Machine-learning estimates for real and hypothetical materials.

ML-DFT (r2SCAN) gives Ti15WO9N16 (R3) an estimated bandgap of 1.42 eV. ML-r2SCAN+rVV10 with HSE06 band edges predicts that the orthorhombic Au2O3(110)/hexagonal Ba4Ta2O9(0001) heterojunction has a valence-band offset (Au2O3 minus Ba4Ta2O9) of 0.27 eV. ML-hybrid DFT (HSE06) gives Li2SrGaO4 (I-42m) an estimated bandgap of 1.45 eV. ML-hybrid DFT (HSE06) predicts that Sb on Ca's site in CaSb2H2O7 (R32) (remark: further charges may be stable) has a (0/+) thermodynamic transition level above the valence band edge of 3.81 eV. ML-r2SCAN+rVV10 predicts that an orthorhombic RuP2(010)/fluorite CaF2(110) junction (remark: this method failed a lab check) has a work of separation per unit area of 0.34 J/m^2. ML-hybrid DFT (HSE06) predicts that In7ZrV7O29(CO3) (Cm) has an estimated bandgap of 4.32 eV. ML-r2SCAN+rVV10 with HSE06 band edges predicts that monolayer MoTe2 on Bi(0001) (remark: this method failed a lab check) has a barrier height ΦBn of 0.30 eV. ML-r2SCAN+rVV10 predicts that a cubic ZnAl2O4(100)/cubic MgSe(100) junction (remark: this method failed a lab check) has a work of separation per unit area of 1.65 J/m^2.